Estimates for ideal, clean interfaces

P63/mmc Nb2AlC(0001) on Fm-3m ThN(100) by ML-estimated r2SCAN+rVV10 → separation work 2.79 J/m²